These calculated values have been blurred a little, so none is exact

## monoclinic HfO2 (P21/c), nearest-neighbor pair of interstitial Cu and a Ba atom occupying a Hf site
approximate HSE06 results
remark: Ba_Hf–Cu_i(+3) may not be converged; the host may rearrange around Ba_Hf–Cu_i(+3); the host may rearrange around Ba_Hf(+1); a lower state of Ba_Hf(+1) may be missing
binding energy of the +3 complex: -0.29 eV

## alpha-Al2O3 (R-3c), N on the O sublattice and Zr occupying one Al site on neighbouring sites
approximate HSE06 results
E_B (neutral): 4.02 eV